Q: What does ML-HSE give for a-Al$_{0.59}$Si$_{0.32}$Sr$_{0.09}$O$_{1.43}$N$_{0.12}$ (remark: a learned potential made the glass)?
A: The predicted energy gap including band tails is 4.71 eV.

Q: What does ML-r2SCAN+D3 give for a-S$_{50}$Te$_{22}$As$_{16}$Al$_{12}$ (remark: a learned potential made the glass)?
A: The predicted band gap (tail states excluded) is 1.35 eV.

Task: estimate the ML-r²SCAN result for amorphous Si54Al25Mg17Mo4 oxide (remark: a learned potential made the glass).
Answer: predicted energy gap including band tails 3.60 eV

Task: estimate the ML-r2SCAN+D3 result for a-Se$_{34}$Si$_{27}$S$_{20}$Ge$_{19}$ (remark: a learned potential made the glass).
Answer: predicted band gap (tail states excluded) 1.90 eV

Task: estimate the ML-HSE result for a-Se$_{78}$Ge$_{22}$ (remark: a learned potential made the glass).
Answer: predicted band gap (tail states excluded) 2.39 eV

Q: What does ML-r2SCAN+D3 give for a-Te$_{39}$Ge$_{38}$Se$_{18}$As$_5$ (remark: a learned potential made the glass)?
A: The predicted band gap (tail states excluded) is 1.06 eV.

Q: What does ML-r2SCAN+D3 give for a-S$_{75}$Sb$_{19}$Si$_6$ (remark: a learned potential made the glass)?
A: The predicted band gap (tail states excluded) is 1.69 eV.

Q: What does ML-HSE give for a-SiO$_2$-Y$_2$O$_3$-La$_2$O$_3$ (molar ratio 65.8:27.5:6.7) (remark: a learned potential made the glass)?
A: The predicted energy gap including band tails is 5.73 eV.

Q: What does ML-r²SCAN give for a-SiO$_2$-Ta$_2$O$_5$-Sc$_2$O$_3$ (molar ratio 55.1:23.2:21.7) (remark: a learned potential made the glass)?
A: The predicted energy gap including band tails is 3.97 eV.

Task: estimate the ML-r²SCAN result for amorphous Te70Al23La7 oxynitride with 26% N (remark: a learned potential made the glass).
Answer: predicted energy gap including band tails 2.01 eV

Q: What does ML-r²SCAN give for amorphous Y52As35Ta13 oxynitride with 12% N (remark: a learned potential made the glass)?
A: The predicted energy gap including band tails is 3.35 eV.

Q: What does ML-r²SCAN give for a-SiO$_2$-La$_2$O$_3$-TiO$_2$ (molar ratio 69.8:18.3:11.8) (remark: a learned potential made the glass)?
A: The predicted energy gap including band tails is 3.60 eV.

Q: What does ML-HSE give for a-Si$_{0.96}$Sc$_{0.04}$O$_{1.27}$N$_{0.47}$ (remark: a learned potential made the glass)?
A: The predicted energy gap including band tails is 4.50 eV.

Q: What does ML-HSE give for a-Se$_{40}$As$_{38}$Te$_{22}$ (remark: a learned potential made the glass)?
A: The predicted band gap (tail states excluded) is 1.80 eV.

Q: What does ML-r2SCAN+D3 give for a-Ge$_{43}$Te$_{28}$As$_{25}$Se$_4$ (remark: a learned potential made the glass)?
A: The predicted band gap (tail states excluded) is 1.07 eV.